These notes report only estimates from a machine-learned model of what the named methods would give, not calculations or measurements. Some random noise has been added.

Method: ML-predicted HSE06; property: binding energy (drop in energy from two distant neutral defects to one neutral pair); structure: the nearest-neighbour pair of an extra N atom between lattice sites and interstitial Pd in silicon; value: 1.4 eV.
For the segregation energy (final minus initial energy as the dopant leaves the semiconductor interior for the best interface site) of an interface between Pt2Sn3 and Si(001) containing one Zr atom in an interstitial position (remark: an idealized interface), ML-predicted r2SCAN yields -3.1 eV.
ML-predicted r2SCAN | Hf(0001) in contact with Pd2Si(11-21) (Fe2P structure) across an interface containing 2.8 atoms/nm² of Al (remark: not checked against measurements) | film-substrate work of separation (including relaxation, with the impurity remaining on the surface where it is more stable) | 3.3 J/m²
In ML-predicted HSE06, the pair binding strength (energy by which the neutral pair lies below its separate neutral constituents) associated with Cr occupying one Si site and Pd substituting for Si on neighbouring sites in silicon is about 1.2 eV.
Evaluating the incremental binding energy (separate cluster and interstitial minus the combined complex, all neutral) for a dopant-vacancy complex of composition Te4V in silicon with an extra Na atom between lattice sites attached with ML-predicted HSE06 gives 0.66 eV.
For silicon with Ru at an interstitial site sitting right next to the Mg_Si substitutional defect, the defect-pair binding energy (all species neutral, positive for attraction) at the ML-predicted HSE06 level of theory is 2.3 eV.
With the ML-predicted HSE06 functional, the pair binding energy (energy of the isolated neutral defects minus that of the neutral pair) for a pair of adjacent defects in La2O3 comprising a single Fe atom replacing La and one Li atom in an interstitial position works out to 2.20 eV.
At the ML-predicted r2SCAN level, the interfacial dopant segregation energy for an interface between ScGe and SiGe(001) containing interstitial Sc (remark: an idealized interface) is -1.5 eV.
For reference, the ML-predicted HSE06 binding energy for the 1NN complex of As on the In sublattice with substitutional F on the P site in InP (remark: all defects neutral) is 1.7 eV.
ML-predicted HSE06 predicts the binding energy for Mg at a site normally held by Ge paired with one W atom in place of a host Ge atom at nearest-neighbour distance in SiGe, ordered as zinc blende (the real alloy is random) (remark: all defects neutral) to be 0.7 eV.
Within the ML-predicted HSE06 approximation, the pair binding strength (energy by which the neutral pair lies below its separate neutral constituents) for As occupying one O site directly beside an interstitial O atom in θ-Al2O3 takes the value 2.3 eV.
Density functional theory with ML-predicted r2SCAN+rVV10 puts the relaxed interfacial work of separation for FeB-type TiSi(110) covered first with an amount of Si equivalent to 0.67 ML and then with Zr(0001) (remark: this method has passed no lab check, and failed one on pairs that react) at 3.1 J/m².
The ML-predicted r2SCAN value of the film-substrate work of separation (including relaxation, with the impurity remaining on the surface where it is more stable) for Al(111) on TaSi2(11-21) (C40 structure) with 1/4 ML of F trapped beneath the film (remark: not checked against measurements) is about 1.8 J/m².
The predicted defect-defect binding energy for a complex of interstitial Hf and substitutional Ta at nearest-neighbour separation in Ge (Fd-3m) (remark: all defects neutral), using ML-predicted HSE06, is about 1.62 eV.
For bulk 2H-WSe2 containing Bi substituting for Se and Sb occupying one Se site as nearest neighbours, ML-predicted HSE06 gives the pair binding energy (neutral charge states, negative if unbound) as about 0.3 eV.
